These calculated values have been blurred a little, so none is exact.

In the case of C on O's site in HfZrO4 (Pc, an ordered alloy), the metastable donor level (0/+) below E_c from approximate hybrid DFT (HSE06) is 2.69 eV.
Checked the approximate hybrid DFT (HSE06) metastable double acceptor level (2−/−) below E_c for a Sr-on-Zr substitution adjacent to a Sr-on-Zr substitution in monoclinic ZrO₂ (P2₁/c) (remark: the host may rearrange around Sr_Zr–Sr_Zr(-2)) and got about 4.16 eV.
The predicted metastable acceptor level (−/0) below E_c for a C-on-O substitution adjacent to a Cl-on-O substitution in monoclinic Ga₂O₃, using approximate hybrid DFT (HSE06), is 1.65 eV.
Our approximate hybrid DFT (HSE06) estimate of the metastable triple donor level (2+/3+) below E_c for N on O's site in cubic Sc2O3 (Ia-3) is about 4.6 eV.
We report the approximate hybrid DFT (HSE06) metastable transition level (4+/5+) below E_c for a C-on-O substitution adjacent to a N-on-O substitution in monoclinic ZrO₂ (remark: a level of C_O–N_O may be missing) as 1.54 eV.
